Rough figures, taken from calculations and perturbed at random

approximate HSE06 gives a nearest-neighbor pair of a V_O vacancy and copper replacing a zinc atom in wurtzite ZnO a stabilization energy of the pair in Cu_Zn(0) + v_O(+2) → Cu_Zn–v_O(+2) of 0.83 eV. approximate HSE06 gives the Ta_W-V_W pair in 2H-WSe2 [P63/mmc] a neutral-state association energy of 0.28 eV. approximate HSE06 predicts that the O_i defect directly beside F at a site normally held by O in cubic Y2O3 [Ia-3] (remark: the host may rearrange around F_O–O_i(0)) has a binding energy (positive if they attract) (between neutral defects) of 2.97 eV. approximate HSE06 predicts that Hf on Al's site next to a vacancy of O in rhombohedral LaAlO3 has a binding energy associated with Hf_Al(+1) + v_O(0) + 2 e⁻ → Hf_Al–v_O(-1) of 0.13 eV. approximate HSE06 predicts that the nearest-neighbour configuration of substitutional La on the Hf site and a single Al atom replacing Si in HfSiO4 [I41/amd] (remark: Al_Si–La_Hf can rearrange into a lower defect) has a binding energy of the pair in charge state -2 of -0.66 eV. approximate HSE06 predicts that a nearest-neighbor pair of yttrium at an aluminum site and a titanium atom occupying an aluminum site in wurtzite AlN has a binding energy for Ti_Al(0) + Y_Al(0) → Ti_Al–Y_Al(0) of 0.27 eV. approximate HSE06 gives a gallium atom occupying an arsenic site next to a Li_i interstitial in zinc-blende GaAs a defect-pair binding energy for Ga_As(-1) + Li_i(+1) → Ga_As–Li_i(0) of 0.53 eV. approximate HSE06 gives the nearest-neighbour configuration of substitutional Al on the Ga site and substitutional C on the O site in beta-Ga2O3 [C2/m] an energy lowering upon pairing, Al_Ga(0) + C_O(-1) → Al_Ga–C_O(-1) of -0.42 eV. approximate HSE06 predicts that a Sn_Hf substitution beside La at a Hf site in monoclinic HfO2 has a binding energy (positive if they attract) (between neutral defects) of 0.92 eV. approximate HSE06 gives the V_Te-H_i pair in zinc-blende ZnTe (remark: v_Te–H_i can rearrange into a lower defect; v_Te can rearrange into a lower defect) a binding energy evaluated at mid-gap of 2.2 eV. approximate HSE06 predicts that substitutional F on the O sublattice next to a V_Sc vacancy in bixbyite Sc2O3 has a binding energy (positive if they attract) (F_O(+1) + v_Sc(-3) → F_O–v_Sc(-2)) of 1.67 eV. approximate HSE06 predicts that the O-on-P substitution in the first coordination shell of the N_P substitutional defect in zinc-blende InP has a binding energy (positive if they attract) (Fermi level at the valence band's top) of 0.17 eV. approximate HSE06 gives a nearest-neighbor pair of Sc in place of one Si atom and a Mg_Si substitution in 4H-SiC a binding energy with the Fermi level at the valence band's top of 0.2 eV. approximate HSE06 gives one In atom in place of a host Ga atom directly beside the P-on-N substitution in wurtzite GaN a binding energy in the neutral charge state of -0.29 eV. approximate HSE06 gives an Y atom occupying a Ge site next to a missing O atom in quartz-type GeO2 (remark: a lower state of Y_Ge–v_O(+2) may be missing; Y_Ge can rearrange into a lower defect) a pair binding energy at total charge +2 of 1.72 eV. approximate HSE06 gives the 1NN complex of Mg at a site normally held by Ti with the F-on-O substitution in antiferrodistortive SrTiO3 (remark: sensitive to the host's soft mode; the perfect host can distort, which the reference lacks; the host may rearrange around F_O–Mg_Ti(+1); the host may rearrange around Mg_Ti(0)) a binding energy (Fermi level at the host's own trapped hole's level) of 0.33 eV. approximate HSE06 gives F at an interstitial site and an interstitial F atom side by side in diamond cubic Si [Fd-3m] a reaction energy gain for F_i(+1) + F_i(+1) → F_i–F_i(+2) of -0.05 eV. approximate HSE06 gives Zr on the Al sublattice adjacent to substitutional La on the Al site in α-Al2O3 [R-3c] (remark: some electrons of La_Al–Zr_Al(-2) may be the host's own) a binding energy of the -2 complex of 1.06 eV. approximate HSE06 predicts that the F_O-V_Zr complex in Hf0.5Zr0.5O2 in hafnia's polar orthorhombic form, with Hf and Zr in alternate (001) planes (remark: F_O–v_Zr can rearrange into a lower defect; v_Zr can rearrange into a lower defect) has a binding energy of the -1 complex of 1.24 eV. approximate HSE06 predicts that a complex of an As_Si substitution and a vacant Si site in zinc-blende SiGe [F-43m] (an ordered alloy) (remark: As_Si–v_Si(-2) can rearrange into a lower defect) has a pair binding energy (As_Si(+1) + v_Si(-3) → As_Si–v_Si(-2)) of 0.82 eV. approximate HSE06 predicts that a nearest-neighbor pair of Sr replacing a Zr atom and a Mg atom occupying a Zr site in monoclinic ZrO2 (remark: the host may rearrange around Mg_Zr–Sr_Zr(0); the host may rearrange around Sr_Zr(0)) has a binding energy in the neutral charge state of 0.66 eV. approximate HSE06 predicts that the first-neighbour pair formed by a single Zn atom replacing Ga and the H interstitial in zinc-blende GaSb [F-43m] has a pair binding energy for a Fermi level at mid-gap of 0.4 eV. approximate HSE06 predicts that a complex of Si on the Ga site and interstitial H in In0.5Ga0.5As, with In and Ga in alternate (001) planes (the real alloy is mostly random) has a binding energy in the neutral charge state of 0.45 eV. approximate HSE06 predicts that the first-neighbour pair formed by the H_i defect and the O vacancy in wurtzite BeO [P63mc] has a binding energy of the complex formed via v_O(+2) + H_i(+1) → v_O–H_i(+3) of -0.78 eV.